junction between InₓGa₁₋ₓAs (x = 0.6875) and AlₓGa₁₋ₓAs (x = 0.5625), strained to GaAs (001) | ML-HSE06 with spin–orbit coupling (remark: this method failed a lab check) | valence-band offset (In₀.₆₈₇₅Ga₀.₃₁₂₅As minus Al₀.₅₆₂₅Ga₀.₄₃₇₅As) 0.55 eV
junction between In₀.₁₈₇₅Ga₀.₈₁₂₅As₀.₉₃₇₅P₀.₀₆₂₅ and GaAs, strained to GaAs (001) | ML-HSE06 with spin–orbit coupling (remark: this method failed a lab check) | valence-band offset (In₀.₁₈₇₅Ga₀.₈₁₂₅As₀.₉₃₇₅P₀.₀₆₂₅ minus GaAs) 0.05 eV
junction between AlₓGa₁₋ₓAs (x = 0.25) and ZnS₁₋ₓSeₓ (x = 0.5), strained to GaAs (001) | ML-HSE06 with spin–orbit coupling (remark: this method failed a lab check) | valence-band offset (Al₀.₂₅Ga₀.₇₅As minus ZnS₀.₅Se₀.₅) 0.99 eV
junction between In₀.₅₆₂₅Al₀.₃₇₅Ga₀.₀₆₂₅As and InAs₁₋ₓPₓ (x = 0.875), strained to GaAs (110) | ML-HSE06 with spin–orbit coupling (remark: this method failed a lab check) | valence-band offset (In₀.₅₆₂₅Al₀.₃₇₅Ga₀.₀₆₂₅As minus InAs₀.₁₂₅P₀.₈₇₅) 0.19 eV
junction between InₓAl₁₋ₓP (x = 0.1875) and ZnₓMg₁₋ₓSe (x = 0.875), strained to Zn₀.₃₇₅Cd₀.₆₂₅Se (001) | ML-HSE06 with spin–orbit coupling (remark: this method failed a lab check) | valence-band offset (In₀.₁₈₇₅Al₀.₈₁₂₅P minus Zn₀.₈₇₅Mg₀.₁₂₅Se) 0.28 eV
junction between AlAs₁₋ₓPₓ (x = 0.6875) and AlₓGa₁₋ₓAs (x = 0.6875), strained to Ge (110) | ML-HSE06 with spin–orbit coupling (remark: this method failed a lab check) | valence-band offset (AlAs₀.₃₁₂₅P₀.₆₈₇₅ minus Al₀.₆₈₇₅Ga₀.₃₁₂₅As) -0.42 eV
junction between InₓAl₁₋ₓN (x = 0.25) and AlₓGa₁₋ₓN (x = 0.3125), strained to Al₀.₁₈₇₅Ga₀.₈₁₂₅N (0001) | ML-HSE06 with spin–orbit coupling (remark: this method failed a lab check) | valence-band offset (In₀.₂₅Al₀.₇₅N minus Al₀.₃₁₂₅Ga₀.₆₈₇₅N) 0.06 eV
junction between InₓGa₁₋ₓAs (x = 0.4375) and Ge, strained to Si₀.₇₅Ge₀.₂₅ (001) | ML-HSE06 with spin–orbit coupling (remark: this method failed a lab check) | valence-band offset (In₀.₄₃₇₅Ga₀.₅₆₂₅As minus Ge) -0.40 eV
junction between Si₁₋ₓGeₓ (x = 0.25) and Si, strained to Si₀.₀₉₃₇₅Ge₀.₉₀₆₂₅ (001) | ML-HSE06 with spin–orbit coupling (remark: this method failed a lab check) | valence-band offset (Si₀.₇₅Ge₀.₂₅ minus Si) 0.11 eV
junction between GaAs and ZnₓCd₁₋ₓS (x = 0.375), strained to GaAs (001) | ML-HSE06 with spin–orbit coupling (remark: this method failed a lab check) | valence-band offset (GaAs minus Zn₀.₃₇₅Cd₀.₆₂₅S) 1.45 eV
junction between InₓGa₁₋ₓAs (x = 0.75) and In₀.₆₂₅Ga₀.₃₇₅As₀.₆₂₅Sb₀.₃₇₅, strained to InAs₀.₆₈₇₅Sb₀.₃₁₂₅ (001) | ML-HSE06 with spin–orbit coupling (remark: this method failed a lab check) | valence-band offset (In₀.₇₅Ga₀.₂₅As minus In₀.₆₂₅Ga₀.₃₇₅As₀.₆₂₅Sb₀.₃₇₅) -0.18 eV
junction between AlAs₁₋ₓSbₓ (x = 0.5) and In₀.₇₅Al₀.₂₅As₀.₇₅P₀.₂₅, strained to InP (001) | ML-HSE06 with spin–orbit coupling (remark: this method failed a lab check) | valence-band offset (AlAs₀.₅Sb₀.₅ minus In₀.₇₅Al₀.₂₅As₀.₇₅P₀.₂₅) 0.17 eV